crystal	symmetry	theory	static dielectric constant
AlMgCuTe3	Cc	ML-DFT (r2SCAN)	9.2
Mo4GdRb5O16	P2/m	ML-r2SCAN+U, with HSE06's ε∞	8.0
Gd4Hf3O12	Pcca	ML-hybrid DFT (HSE06)	19.2
Ga3SiAsTeSe2	P21/c	ML-r2SCAN and r2SCAN+rVV10	10.2